These calculated values have been blurred a little, so none is exact.

The table lists the approximate r²SCAN energy for As-site substitution in the GaAs interior with respect to the main interfacial site for antimony substituted for arsenic or phosphorus at the interface between In$_{0.5}$Ga$_{0.5}$P and the GaAs(001) substrate (areal density 1.56 × 10¹⁴ cm⁻²) as about -0.03 eV.
Entry for the Al$_{0.5}$Ga$_{0.5}$As/GaAs(001) heterostructure with an interfacial As atom replaced by Bi (areal density 1.56 × 10¹⁴ cm⁻²): approximate r²SCAN energy for As-site substitution in the Al$_{0.5}$Ga$_{0.5}$As interior with respect to the main interfacial site = about 0.18 eV.
As for arsenic substituted for germanium or silicon at the interface of Si$_{0.5}$Ge$_{0.5}$ grown on Si(001) (areal density 1.69 × 10¹⁴ cm⁻²) (remark: the alloy is an ordered stand-in), the energy for Ge-site substitution in the Si$_{0.5}$Ge$_{0.5}$ interior with respect to the main interfacial site with approximate r²SCAN comes out at about 0.10 eV.
Density functional theory with approximate r²SCAN puts the energy on the P site in the fourth atomic layer of InP relative to the main interface site for antimony substituted for arsenic or phosphorus at the interface between In$_{0.5}$Ga$_{0.5}$As and the InP(001) substrate (areal density 1.43 × 10¹⁴ cm⁻²) at about 0.1 eV.
Note on aluminum substituted for germanium or silicon at the interface of Ge grown on Si(001) (areal density 1.69 × 10¹⁴ cm⁻²): E(Ge site, 1st atomic layer of Ge) − E(main interface site) with approximate r²SCAN is about 0.20 eV.
Within approximate HSE06, the energy difference ΔE for Ge-site substitution in bulk-like Ge, measured from the main interface site for substitutional Tl on Ge or Si sites at the Ge/Si$_{0.25}$Ge$_{0.75}$(001) interface (areal density 1.59 × 10¹⁴ cm⁻²) (remark: the alloy is an ordered stand-in) comes to about 0.0 eV.
The approximate HSE06 prediction for the energy for Ga-site substitution in the GaAs interior with respect to the main interfacial site of magnesium substituted for aluminum or gallium at the interface between Al$_{0.5}$Ga$_{0.5}$As and the GaAs(001) substrate (areal density 1.56 × 10¹⁴ cm⁻²) is -0.04 eV.
Turning to the In$_{0.5}$Al$_{0.5}$P/In$_{0.5}$Ga$_{0.5}$P(001) heterostructure with an interfacial P atom replaced by O (areal density 1.55 × 10¹⁴ cm⁻²), the approximate HSE06 site energy when replacing phosphorus in the second atomic layer of In$_{0.5}$Al$_{0.5}$P, with the main interface site taken as zero amounts to 0.0 eV.
